TiMnGa2 (I4/mmm) was studied in ML-r²SCAN, where its ΔH_f equals -0.36 eV/atom. Ag(001) bonded to scheelite-type LiYF4(101) was studied in ML-r2SCAN+rVV10 with HSE06 band edges, where its n-type SBH equals 3.92 eV. CsHoS2 (P63/mmc) was studied in ML-HSE06 (remark: 4f levels left out), where its estimated E_g equals 3.08 eV. Within ML-r2SCAN+rVV10 with HSE06 band edges, V(110) bonded to In2O3(11−20) (corundum type) is found to have an n-type SBH of -0.72 eV. Within ML-r2SCAN+D4, a (121)-oriented SbScSe3 surface (Pnma) is found to have an ionisation energy of 5.59 eV. Mo5NiP2 (Ima2) was studied in ML-r2SCAN+rVV10, where its orientation-averaged linear expansion coefficient α(300 K) equals 7.0 10⁻⁶/K. Hf4BN (Imma) was studied in ML-r²SCAN, where its ΔH_f equals -0.93 eV/atom. Within ML-r²SCAN, NiCo4S8 (F-43m) is found to have an estimated E_g of 0.00 eV. A S_O center in Lu11Ir2S6N3O11 (R3) was studied in ML-HSE06 (remark: further charges may be stable), where its (0/+) charge transition level above the VBM equals 0.32 eV. a (010)-oriented Mn3Co4Ge6 surface (P21) was studied in ML-r²SCAN, where its surface energy σ equals 1.21 J/m². Within ML-r²SCAN, CsOs12Si10Sn2 (P4/mmm) is found to have a bulk elastic modulus of 123 GPa. Within ML-r²SCAN, a (110)-oriented KBaHfTaO6 surface (F-43m) is found to have an ionisation energy of 6.24 eV. The (112) surface of LuPd2Sn2 (I4/mmm) was studied in ML-r²SCAN, where its work function Φ equals 4.36 eV. Gd2Y17Hf2Fe17 (Cm) was studied in ML-r²SCAN, where its ħω_p equals 1.66 eV. Within an ML model of a dielectric-dependent hybrid with spin–orbit coupling, BaxCa1−xSnO3 (x = 0.5)/PbTiO3 grown on SrSnO3(001) (remark: this method failed a lab check) is found to have a barrier height for holes going from the first layer to the second layer of -1.78 eV. Within ML-r²SCAN, Pd3SnO8 (Pmn21) is found to have a conduction-band effective mass of 1.06 m0. A S_i center in SrAg2S2 (I41/amd) (under the most favorable growth conditions for the defect) was studied in ML-r2SCAN+rVV10 with HSE06 band edges (remark: further charges may be stable), where its E_form (E_F at midgap) equals 1.18 eV. The (010) facet of barium diazide (Ba(N3)2) (Fddd) (from the bulk band edges) was studied in ML-HSE06, where its ionisation energy equals 6.75 eV. Within ML-r²SCAN, ZrMnCo4Zn2 (R-3m) is found to have a rigidity modulus of 67 GPa. a (111)-oriented K2MgSnBr2Cl4 surface (P21/c) was studied in ML-r2SCAN+rVV10, where its ionisation energy equals 5.87 eV. Within ML-r²SCAN, Ta4Si (P21/m) is found to have a rigidity modulus of 81 GPa. Within ML-r2SCAN+rVV10, R-3m PtCoO2(01-12) on Pm-3m TiIr3(111) (remark: this method failed a lab check) is found to have a work of separation of 3.33 J/m². Within ML-r²SCAN, Cu2SiS3 (Cmc21) (remark: without LO-TO splitting) is found to have a highest Γ-point phonon frequency of 543 1/cm. LuSi on Ge(111) was studied in ML-r²SCAN, where its interface energy per unit area equals 0.27 J/m².